Estimates for ideal, clean interfaces

Within ML-predicted r²SCAN+rVV10, a P-3m1 CaZn₂P₂(0001)/P-3m1 SrMg₂Sb₂(0001) junction is found to have a W_sep of 0.89 J m⁻².